Learned estimates of DFT results (not calculations):

With ML-r2SCAN+rVV10 with HSE06 band edges, we obtain for V2O5 (001) contacted by Ti2O3 (0001) (remark: this method failed a lab check) a Schottky barrier Φp of 2.51 eV.

With ML-r2SCAN+rVV10 with HSE06 band edges, we obtain for GdNbO4 (010) contacted by Pt (111) (remark: this method failed a lab check; 4f levels left out) a Schottky barrier Φp of 3.60 eV.

Calculations on MgO (100) contacted by ScAs (100) with ML-r2SCAN+rVV10 with HSE06 band edges (remark: this method failed a lab check) yield a Schottky barrier Φp of 3.22 eV.

With ML-r2SCAN+rVV10 with HSE06 band edges, we obtain for Ge2ON2 (110) contacted by Ag (100) (remark: this method failed a lab check) a Schottky barrier Φp of 2.40 eV.

With ML-r2SCAN+rVV10 with HSE06 band edges, we obtain for ZnO (11-20) contacted by ScAl3 (111) (remark: this method failed a lab check) a Schottky barrier Φp of 2.59 eV.

Calculations on YScO3 (110) contacted by ZrW2 (110) with ML-r2SCAN+rVV10 with HSE06 band edges (remark: this method failed a lab check) yield a Schottky barrier Φp of 4.19 eV.

Calculations on YSF (10-10) contacted by MoP (0001) with ML-r2SCAN+rVV10 with HSE06 band edges (remark: this method failed a lab check) yield a Schottky barrier Φp of 2.75 eV.

Calculations on Im-3m Ta(110) on Fm-3m MnO(100) with ML-r2SCAN+rVV10 with HSE06 band edges (remark: this method failed a lab check) yield a Schottky barrier Φp of 2.30 eV.

Calculations on Cs2ZrCl6 (111) contacted by Bi (01-12) with ML-r2SCAN+rVV10 with HSE06 band edges (remark: this method failed a lab check) yield a Schottky barrier Φp of 3.88 eV.

Calculations on YScO3 (001) contacted by HoHg (110) with ML-r2SCAN+rVV10 with HSE06 band edges (remark: this method failed a lab check; 4f levels left out) yield a Schottky barrier Φp of 4.24 eV.

Calculations on As2Te3 (100) contacted by MoSi2 (110) with ML-r2SCAN+rVV10 with HSE06 band edges (remark: this method failed a lab check) yield a Schottky barrier Φp of 0.48 eV.

With ML-r2SCAN+rVV10 with HSE06 band edges, we obtain for CuInO2 (01-12) contacted by TaO2 (110) (remark: this method failed a lab check) a Schottky barrier Φp of 1.55 eV.

With ML-r2SCAN+rVV10 with HSE06 band edges, we obtain for ZnTe (110) contacted by tetragonal MoO2 (100), fit 3 (remark: this method failed a lab check) a Schottky barrier Φp of 0.17 eV.

Calculations on trigonal La2O3 (0001) contacted by Mo5Si3 (110) with ML-r2SCAN+rVV10 with HSE06 band edges (remark: this method failed a lab check) yield a Schottky barrier Φp of 3.55 eV.

Calculations on Pnma Ni2Si(001) on Fm-3m NaH(100) with ML-r2SCAN+rVV10 with HSE06 band edges (remark: this method failed a lab check) yield a Schottky barrier Φp of 3.32 eV.

With ML-r2SCAN+rVV10 with HSE06 band edges, we obtain for Zn2V2O7 (110) contacted by fcc Co (100) (remark: this method failed a lab check) a Schottky barrier Φp of 3.04 eV.

Calculations on Li3N (10-10) contacted by Pd4S (001) with ML-r2SCAN+rVV10 with HSE06 band edges (remark: this method failed a lab check) yield a Schottky barrier Φp of 1.19 eV.

Calculations on Ba3P4 (110) contacted by PtSn (10-11) with ML-r2SCAN+rVV10 with HSE06 band edges (remark: this method failed a lab check) yield a Schottky barrier Φp of 0.56 eV.

Calculations on Ca2PI (10-14) contacted by ScS (100) with ML-r2SCAN+rVV10 with HSE06 band edges (remark: this method failed a lab check) yield a Schottky barrier Φp of 1.78 eV.

With ML-r2SCAN+rVV10 with HSE06 band edges, we obtain for P63/mmc ZrNi3(10-10) on Pnnm FeP2(101) (remark: this method failed a lab check) a Schottky barrier Φp of 0.89 eV.

With ML-r2SCAN+rVV10 with HSE06 band edges, we obtain for Ca3VN3 (010) contacted by Cu (110) (remark: this method failed a lab check) a Schottky barrier Φp of 1.04 eV.

With ML-r2SCAN+rVV10 with HSE06 band edges, we obtain for cubic La2O3 (110) contacted by HoHg (110) (remark: this method failed a lab check; 4f levels left out) a Schottky barrier Φp of 4.31 eV.

Calculations on CaCd2Sb2 (0001) contacted by ScAl3 (100) with ML-r2SCAN+rVV10 with HSE06 band edges (remark: this method failed a lab check) yield a Schottky barrier Φp of 0.18 eV.

Calculations on monoclinic HfZrO4 (102) [ferroelectric hafnia (210)] contacted by Nb2Se (001) with ML-r2SCAN+rVV10 with HSE06 band edges (remark: this method failed a lab check) yield a Schottky barrier Φp of 4.08 eV.